| Compound | Symmetry | Case | Theory | Remark | Result |
|---|---|---|---|---|---|
| amorphous SnSiZnOx (Sn:Si:Zn = 79:16:5) | - | - | ML-r2SCAN+rVV10 | a learned potential made the glass | density 5.8 g/cm³ |
| LiScAlGaO4 | No. 38 | - | ML-r2SCAN meta-GGA | - | electronic permittivity by r2SCAN 5.2 |
| amorphous SiO2/HfO2 stack with an oxide layer whose cations are 75% boron and 25% thallium | - | - | ML-r2SCAN meta-GGA | a learned potential made the glass; this method failed a lab check; the HfO2 is largely crystalline | threshold shift -0.65 V |
| YMg6CuTe3S5 | P-1 | - | ML-r2SCAN meta-GGA | - | electronic permittivity by r2SCAN 6.1 |
| monoclinic Al2O3(100) with a rhombohedral Ni3S2(01-12) overlayer | - | - | ML-r2SCAN+rVV10 with HSE06 band edges | this method failed a lab check | electron barrier 3.1 eV |
| Sc3Bi2Te | P-3m1 | (10-13) surface | an ML model of the study of adsorption in HSE06 (starting from r2SCAN's structures) | - | adsorption energy of F by HSE06 -2.3 eV |
| CrOsRh2IrAs12 | P-1 | - | ML-r2SCAN meta-GGA | - | shear modulus 94 GPa |
| Ca3MgSn3 | No. 12 | - | ML-r2SCAN+rVV10 | - | bulk modulus 43 GPa |
| Na2SrNb2O7 | No. 44 | - | ML-r2SCAN meta-GGA | - | hole mass 2.8 m_e |
| bilayer ZnSeO3(H2O) | - | - | ML-r2SCAN+rVV10 | this method failed a lab check | work of separation 0.27 J/m² |
| AlP/In0.4375Al0.5625As0.4375P0.5625 on AlP(001) | - | - | ML-HSE06+SOC | this method failed a lab check | hole barrier from the first layer into the second -0.8 eV |
| Ba2RhCu | No. 160 | pair of Cu_Rh and Rh_Cu antisite defects, charge: 0 | ML-r2SCAN meta-GGA | - | energy to exchange two nearby atoms 0.1 eV |